Neural-network predictions for possibly hypothetical materials (not simulated directly)

Crystal & Space group & System & Theory & Remark & Result \\
\hline
Ge₁₅O₁₄Os₃ & Cm, #8 & - & ML-r2SCAN meta-GGA & - & hole eff. mass 4.0 m0 \\
Ga₆Ir & R3̄m, #166 & - & ML-r2SCAN meta-GGA & - & shear modulus μ 34.5 GPa \\
orthorhombic Co₂Si(001)/orthorhombic BeO₂H₂(101) stack & - & - & ML-r2SCAN+rVV10 with HSE06 band edges & this method failed a lab check & ΦBn 2.76 eV \\
Ru3Cu on amorphous HfSiO4 & - & - & ML-r2SCAN meta-GGA & a learned potential made the glass; this method failed a lab check & effective work function of the metal on the dielectric 4.49 eV \\
InGeTeSe glass (atomic ratio In:Ge:Te:Se = 6:17:17:60) & - & - & ML-r2SCAN+rVV10 & a learned potential made the glass & E-modulus 16.9 GPa \\
monolayer SnS on Sb(0001) & - & - & ML-r2SCAN+rVV10 with HSE06 band edges & this method failed a lab check & ΦBn 1.09 eV \\
CaN₄WZn₂ & Pbca, #61 & (100) slab, from the bulk band edges & ML-r2SCAN meta-GGA & - & IP 4.71 eV \\
In0.8125Ga0.1875As/In0.6875Al0.125Ga0.1875P on GaAs(001) & - & - & ML-HSE06+SOC & this method failed a lab check & valence band offset of In₀.₈₁₂₅Ga₀.₁₈₇₅As with respect to In₀.₆₈₇₅Al₀.₁₂₅Ga₀.₁₈₇₅P 0.75 eV \\